Estimates for ideal, clean interfaces

## YPd3(100) (Pm-3m) on top of TaRu(101) (P4/mmm)
ML-predicted r2SCAN+rVV10 results
work of separation: 4.08 J/m²

## Fd-3m LaRh2(111) on Pnma CaSc2O4(100)
ML-predicted r2SCAN+rVV10 results
remark: this method failed a lab check: work of separation
work of separation: 1.45 J/m²